Estimated by a model fitted to DFT

Q: What does ML-estimated r²SCAN+rVV10 give for I4/mmm WSi2(110) on Pm-3m LuMg(100)?
A: The W_sep is 3.3 J m⁻².

Q: What does ML-estimated r²SCAN+rVV10 give for Ccce AuSn4(010)/Fm-3m TbAs(100)?
A: The W_sep is 0.85 J m⁻².

Q: What does ML-estimated r²SCAN+rVV10 give for Pmmn TaNi3(100)/Fd-3m LaNi2(111)?
A: The W_sep is 3.39 J m⁻².

Task: estimate the ML-estimated r²SCAN+rVV10 result for I-42m V3S(100) on Pnma GeSe(100) (remark: this method failed a lab check: work of separation).
Answer: W_sep 1.89 J m⁻²